Rough figures, taken from calculations and perturbed at random

According to approximate HSE06, the Be_B-C_As complex in zinc-blende BAs has an energy of the -1/-2 transition below the conduction band bottom of 1.58 eV.